Within ML-r2SCAN with HSE06 band edges, an O-on-F antisite defect (O<sub>F</sub>) in WSrSeO<sub>5</sub>F<sub>2</sub> (#14) (in the growth regime where the defect forms most readily) (remark: further charges may be stable) is found to have a formation energy (E<sub>F</sub> = E<sub>g</sub>/2) of 0.93 eV.
Sc<sub>9</sub>Hf<sub>3</sub>Ge<sub>2</sub>Se<sub>10</sub> (#99) was studied in ML-r2SCAN (remark: without LO-TO splitting), where its top zone-centre optical mode equals 288 cm⁻¹.
In<sub>3</sub>HfO<sub>8</sub> (#2) was studied in ML-r2SCAN (remark: without LO-TO splitting), where its top zone-centre optical mode equals 915 cm⁻¹.
K<sub>2</sub>Al<sub>2</sub>O<sub>7</sub>H<sub>6</sub> (#41) was studied in ML-r2SCAN, where its low-frequency dielectric constant equals 6.49.
Fe<sub>2</sub>IrTc<sub>3</sub>Hf<sub>2</sub> (#38) was studied in ML-r2SCAN, where its estimated energy band gap equals 0.00 eV.
Within ML-r2SCAN, Ni<sub>3</sub>Th<sub>3</sub>Sb<sub>4</sub> (#220) is found to have an electronic dielectric permittivity ε<sub>el</sub> (r2SCAN meta-GGA) of 24.9.
Within ML-r2SCAN+rVV10, the (310) surface of Ga4As3P (P-43m) is found to have a γ<sub>surf</sub> of 1.12 J/m2.
Within an ML model of a learned potential, melt-quenched amorphous Al<sub>0.95</sub>La<sub>0.05</sub>O<sub>x</sub> is found to have a mass density (ρ) of 3.20 g/cm^3.